Compound & Symmetry & Theory & Reflectance at 633 nm [%] \\
\hline
Ga$_{3}$Si$_{2}$PdPt$_{4}$ & P2/c, #13 & ML-r²SCAN & 53.3 \\